Machine-learning estimates, not calculations

| Compound | Functional | Remark | Result |
|---|---|---|---|
| P213 CoSi(111) on F-43m BP(111)A | ML-r2SCAN+rVV10 | this method failed a lab check: work of separation | work of interfacial separation 3.42 J/m2 |
| AlN (10-10)/ScAlN2 (100) [wurtzite (11-20)] | ML-r2SCAN+rVV10 | - | work of interfacial separation 2.08 J/m2 |
| I4/mcm Zr2Ni(110) on Fm-3m Cu(110) | ML-r2SCAN+rVV10 | - | work of interfacial separation 3.72 J/m2 |
| Ta3B2 (110)/Bi (0001) | ML-r2SCAN+rVV10 | - | work of interfacial separation 2.14 J/m2 |
| RuO2 (100)/TaSe3 (001) | ML-r2SCAN+rVV10 | - | work of interfacial separation 0.4 J/m2 |
| P63/mmc Hf(10-11) on Pa-3 CuS2(110) | ML-r2SCAN+rVV10 | - | work of interfacial separation 5.35 J/m2 |
| P4/nmm BaZrN2(001) on F-43m CdSe(110) | ML-r2SCAN+rVV10 | - | work of interfacial separation 0.77 J/m2 |
| NdCd (110)/SrPd5 (0001) | ML-r2SCAN+rVV10 | - | work of interfacial separation 3.63 J/m2 |
| Ru (10-10)/LaMg3 (110) | ML-r2SCAN+rVV10 | - | work of interfacial separation 3.57 J/m2 |
| Na3P (0001)/LiCl (100) | ML-r2SCAN+rVV10 | - | work of interfacial separation 0.3 J/m2 |
| MgAu (110)/CuAu (001) | ML-r2SCAN+rVV10 | - | work of interfacial separation 2.62 J/m2 |
| Fdd2 Sr3As4(110) on P-43m Cu3TaTe4(100) | ML-r2SCAN+rVV10 | - | work of interfacial separation 0.91 J/m2 |
| V5Si3 (100)/Ru (0001) | ML-r2SCAN+rVV10 | - | work of interfacial separation 5.24 J/m2 |
| TiW (100) [bcc (100)]/CoSi (111) | ML-r2SCAN+rVV10 | - | work of interfacial separation 4.76 J/m2 |
| LaPb3 (110)/Th3N4 (0001) | ML-r2SCAN+rVV10 | this method failed a lab check: work of separation | work of interfacial separation 1.15 J/m2 |
| VIr3 (110)/CoSi2 (110) | ML-r2SCAN+rVV10 | - | work of interfacial separation 5.12 J/m2 |
| Sb2Te3 (0001)/K2PdCl6 (111) | ML-r2SCAN+rVV10 | - | work of interfacial separation 0.23 J/m2 |
| KTbS2 (10-14)/tetragonal BaTiO3 (110) | ML-r2SCAN+rVV10 | - | work of interfacial separation 0.78 J/m2 |
| Sr2Ru3O10 (10-1)/NbIr (110) | ML-r2SCAN+rVV10 | - | work of interfacial separation 4.65 J/m2 |
| Mg (0001)/Pd3Sn (111) | ML-r2SCAN+rVV10 | - | work of interfacial separation 2.4 J/m2 |
| In (110)/cubic C (111) | ML-r2SCAN+rVV10 | this method failed a lab check: work of separation | work of interfacial separation 2.97 J/m2 |
| Sr (001)/Al-terminated 211 MAX-type Ti2AlC (0001) interface | ML-r2SCAN+rVV10 | this method has passed no lab check, and failed one on pairs that react | work of separation (WoS) 1.24 J/m2 |
| Tl (0001)/K2NiF4-type Sr2TiO4 (001) interface | ML-r2SCAN+rVV10 | this method failed a lab check: a work of adhesion's change between two substrates | work of separation (WoS) 0.54 J/m2 |
| Cu3VS4 (110)/Cu3TaS4 (110) | ML-r2SCAN+rVV10 | - | work of interfacial separation 1.46 J/m2 |